These calculated values have been blurred a little, so none is exact.

Next is a complex of a Hf atom occupying an Al lattice site and a N atom occupying an O lattice site in rhombohedral lanthanum aluminum oxide (remark: Hf_Al–N_O(+5) is lower with its parts further apart; Hf_Al–N_O(+5) may not be converged; Hf_Al–N_O(+4) has rearranged away from the named sites; Hf_Al–N_O(+4) may not be converged), where approximate r²SCAN puts the transition level above valence band (+5/+4) at about -0.3 eV.
The approximate HSE number for the metastable transition level below conduction band (+3/+2) of a complex of a C atom occupying an O lattice site and a La atom occupying a Hf lattice site in ferroelectric orthorhombic hafnium dioxide is 3.39 eV.
In approximate HSE, the metastable transition level above valence band (-1/-2) associated with a complex of a Si atom occupying an Al lattice site and a N vacancy in aluminium nitride (AlN) is about 5.70 eV.
For the metastable transition level below conduction band (0/-1) of an interstitial H atom in disilicon dinitride oxide (Si<sub>2</sub>N<sub>2</sub>O) (Cmc2<sub>1</sub>), approximate HSE yields about 3.51 eV.
Our approximate HSE estimate of the transition level below conduction band (+1/0) for a complex of an interstitial H atom and a N interstitial in aluminium nitride (AlN) is about 3.92 eV.
For a system consisting of a complex of an As atom occupying a Si lattice site and a vanadium atom occupying a Si lattice site in 4H-carborundum, the approximate HSE binding energy (positive if they attract) (between neutral defects) is about 2.25 eV.
In the case of a complex of Al on a lattice site and In on a lattice site in germanium (Ge), the lowest energy found relative to the nearest pair (charge -2, 5.68 Å apart) from approximate r²SCAN is -0.54 eV.
The value we adopt for the approximate r²SCAN energy relative to the main interface site (in place of Ga, in the fourth atomic layer of In0.5Ga0.5P) of substitutional Fe on the Al, Ga or In site at the In<sub>0.5</sub>Al<sub>0.5</sub>P/In<sub>0.5</sub>Ga<sub>0.5</sub>P(001) heterointerface (areal density 1.55 × 10¹⁴ cm⁻²) is 0.03 eV.
